Estimated by a model fitted to DFT

monoclinic HfO2 (P21/c), complex of Nb substituting for Hf and Ti replacing a Hf atom | estimated HSE06 | fixed-charge binding energy (q = 0) 0.34 eV